Learned estimates of DFT results:

Within ML-DFT-r2SCAN, BAgAuAl [F-43m] is found to have a real part of the dielectric function at 633 nm of -3.5.
tetragonal lanthanum nickel osmium boride LaNiOsB2 [I-4m2] was studied in ML-DFT-r2SCAN, where its real part of the dielectric function at 633 nm equals 3.2.
cubic Ga2Be8Sc2Si3Ge4 [F-43m] was studied in ML-DFT-r2SCAN, where its real part of the dielectric function at 633 nm equals 9.1.
tetragonal Al-In-Sn compound Al3InSn2 [I4/mmm] was studied in ML-DFT-r2SCAN, where its real part of the dielectric function at 633 nm equals -41.8.
Ru5V2Si [Pbam] was studied in ML-DFT-r2SCAN, where its real part of the dielectric function at 633 nm equals 11.0.
tetragonal magnesium palladium telluride Mg2Pd9Te [P4/mmm] was studied in ML-DFT-r2SCAN, where its real part of the dielectric function at 633 nm equals -6.2.
Within ML-DFT-r2SCAN, orthorhombic ytterbium zirconium nitride YbZrN [Amm2] is found to have a real part of the dielectric function at 633 nm of 0.5.
tetragonal zirconium molybdenum nitride Zr8Mo4N11 [I41/amd] was studied in ML-DFT-r2SCAN, where its real part of the dielectric function at 633 nm equals -2.4.
Within ML-DFT-r2SCAN, orthorhombic iron antimonide Fe3Sb [Pmmn] is found to have a real part of the dielectric function at 633 nm of -1.8.
cubic chromium manganese rhodium silicide CrMnRhSi [F-43m] was studied in ML-DFT-r2SCAN, where its real part of the dielectric function at 633 nm equals 12.8.
Within ML-DFT-r2SCAN, trigonal Pt6Pd3Ag10Y6O5 [P3m1] is found to have a real part of the dielectric function at 633 nm of -1.1.
Within ML-DFT-r2SCAN, hexagonal thorium zinc germanide Th2Zn6Ge3 [P-62m] is found to have a real part of the dielectric function at 633 nm of 13.3.
Within ML-DFT-r2SCAN, cubic Sc-Nb-Co compound ScNbCo2 [Fm-3m] is found to have a real part of the dielectric function at 633 nm of 14.5.
Within ML-DFT-r2SCAN, monoclinic Ti-V-Fe compound Ti2V6Fe [C2/m] is found to have a real part of the dielectric function at 633 nm of -0.6.
Within ML-DFT-r2SCAN, tetragonal Sr-Y-Rh-Bi compound Sr2YRh4Bi3 [P-4m2] is found to have a real part of the dielectric function at 633 nm of 1.7.
RhNi2InC [P4/mmm] was studied in ML-DFT-r2SCAN, where its real part of the dielectric function at 633 nm equals 1.0.
trigonal Hf-Co-Al compound Hf2CoAl3 [P-31m] was studied in ML-DFT-r2SCAN, where its real part of the dielectric function at 633 nm equals 1.4.
Within ML-DFT-r2SCAN, orthorhombic V-Cu-Bi compound VCu8Bi [Pmm2] is found to have a real part of the dielectric function at 633 nm of -8.3.
Within ML-DFT-r2SCAN, orthorhombic Ca-In-Sn compound CaIn6Sn5 [Immm] is found to have a real part of the dielectric function at 633 nm of -35.2.
Within ML-DFT-r2SCAN, orthorhombic Ga2SiGe5Ir2Os6 [Amm2] is found to have a real part of the dielectric function at 633 nm of 11.8.
Within ML-DFT-r2SCAN, hexagonal Zr-Mg-Rh-Ag compound Zr3Mg3Rh2Ag [P-62m] is found to have a real part of the dielectric function at 633 nm of -4.7.
tetragonal Y-In-Al compound Y3In2Al [P4/mmm] was studied in ML-DFT-r2SCAN, where its real part of the dielectric function at 633 nm equals -3.8.
Within ML-DFT-r2SCAN, Pt4Bi [Imma] is found to have a real part of the dielectric function at 633 nm of -2.2.
Zr3FeIr2 [Cmmm] was studied in ML-DFT-r2SCAN, where its real part of the dielectric function at 633 nm equals -0.3.